Formula	Functional	Remark	Interfacial cleavage energy [J/m²]
scheelite-type LiYF₄(112) covered by Rh(001)	ML-r²SCAN+rVV10	this method failed a lab check	0.63
orthorhombic perovskite-type LaScO₃(010) covered by Cd(0001)	ML-r²SCAN+rVV10	this method failed a lab check	1.19